Machine-learning estimates, not calculations

| compound | symmetry | case | method | remark | result |
|---|---|---|---|---|---|
| zincblende SiGe | - | (Sc_Si + Y_Ge) complex, alloy in an ordered configuration | surrogate HSE06 | shallow levels aren't counted | (0/+1) defect level above the top of the valence band 0.07 eV |
| hexagonal boron nitride | - | (Cd_B + C_i) complex | surrogate HSE06 | shallow levels aren't counted | (-3/-2) defect level above the top of the valence band 5.06 eV |
| 4H-silicon carbide | No. 186 | (Ag_Si + H_i) complex | ML-estimated HSE06 | shallow levels aren't counted | (0/+1) defect level above the top of the valence band 0.25 eV |
| hexagonal lanthanum(III) oxide | - | (Mo_La + K_i) complex | ML-HSE06 | shallow levels aren't counted | (+2/+3) defect level above the top of the valence band 2.38 eV |
| beta-silicon nitride | - | (O_N + Sc_Si) complex | surrogate HSE06 | shallow levels aren't counted | (-2/0) defect level above the top of the valence band 4.72 eV |
| gallium(III) nitride | - | (Hf_Ga + Y_Ga) complex | surrogate HSE06 | - | complex binding energy for Hf_Ga^+1 + Y_Ga^0 -> (Hf_Ga–Y_Ga)^+1 (isolated defects minus complex) 0.07 eV |
| HZO | No. 7 | (Ta_Hf + Ta_Zr) complex, alloy in an ordered configuration | estimated HSE06 | - | complex binding energy for neutral defects (isolated defects minus complex) 0.37 eV |
| m-hafnium dioxide | - | (La_Hf + F_i) complex | estimated HSE06 | - | complex binding energy for Fermi level at the host's own trapped hole's level (isolated defects minus complex) 1.34 eV |
| NiSi | Pnma | Cu migration by the vacancy mechanism, orthorhombic, on Si's site, paired with a vacancy of Si | estimated r2SCAN | - | migration barrier 1.66 eV |
| yttrium(III) oxide | No. 206 | Mn hopping between interstitial positions, bixbyite, net charge +4 | ML-estimated r2SCAN | - | migration barrier 1.74 eV |
| zinc(II) oxide | - | S hopping between interstitial positions, doubly negative | estimated r2SCAN | - | migration barrier 1.03 eV |
| α-aluminium oxide | No. 167 | (B_Al + Li_Al) complex | ML-predicted HSE06 | - | complex binding energy for B_Al^0 + Li_Al^-1 -> (B_Al–Li_Al)^-1 (isolated defects minus complex) 0.87 eV |
| rhombohedral perovskite lanthanum aluminum oxide | - | (Ba_La + Zn_Al) complex | ML-predicted HSE06 | - | complex binding energy for Fermi level at the valence band maximum (isolated defects minus complex) 0.09 eV |
| hafnium orthosilicate | No. 141 | (La_Hf + Re_Si) complex | surrogate HSE06 | - | complex binding energy for neutral defects (isolated defects minus complex) 4.35 eV |
| BeO | P63mc | I migration by the interstitial mechanism, wurtzite, charge +1 | ML-r2SCAN | - | migration barrier 1.92 eV |
| germanium | - | (P_Ge + S_Ge) complex | ML-predicted HSE06 | shallow levels aren't counted | (-1/+1) defect level above the top of the valence band 0.74 eV |
| CuAu-type InGaAs2 | - | (K_In + Sb_In) complex, alloy in an ordered configuration | ML-predicted HSE06 | - | complex binding energy for K_In^-2 + Sb_In^+2 -> (K_In–Sb_In)^0 (isolated defects minus complex) 1.05 eV |
| magnesia | - | (La_Mg + Sc_Mg) complex | surrogate HSE06 | shallow levels aren't counted | (0/+1) defect level above the top of the valence band 6.09 eV |
| quartz (silicon dioxide) | No. 154 | (C_O + Cd_Si) complex | ML-predicted HSE06 | - | complex binding energy for C_O^0 + Cd_Si^0 -> (C_O–Cd_Si)^0 (isolated defects minus complex) 5.35 eV |
| bixbyite indium sesquioxide | No. 206 | (Si_In + Y_In) complex | estimated HSE06 | - | complex binding energy for Si_In^+1 + Y_In^0 -> (Si_In–Y_In)^+1 (isolated defects minus complex) 0.19 eV |
| tetragonal SrTiO3 | I4/mcm | Mn on Ti's site next to Sb on Sr's site | surrogate HSE06 | - | complex binding energy for Mn_Ti^-1 + Sb_Sr^+1 -> (Mn_Ti–Sb_Sr)^0 (isolated defects minus complex) 0.2 eV |
| gallium antimonide | - | (Sc_Ga + V_Ga) complex | estimated HSE06 | - | complex binding energy for Sc_Ga^0 + V_Ga^-3 -> (Sc_Ga–V_Ga)^-3 (isolated defects minus complex) 0.12 eV |
| indium(III) phosphide | - | complex formed by interstitial F and interstitial vanadium | estimated HSE06 | - | complex binding energy for neutral defects (isolated defects minus complex) 1.77 eV |
| 2H-tungsten diselenide | No. 194 | (Ge_W + P_Se) complex | ML-HSE06 | shallow levels aren't counted | (-1/0) defect level below the bottom of the conduction band 1.23 eV |